{"compound": "Y3GaN2", "space_group": "P63/mmc", "method": "ML-DFT (r2SCAN)", "energy of formation [eV per atom]": -1.44}
{"compound": "a-YTaCu (atomic ratio Y:Ta:Cu = 46:30:24)", "method": "ML-DFT (r2SCAN)", "remark": "a learned potential made the glass", "formation energy [eV/atom]": 0.16}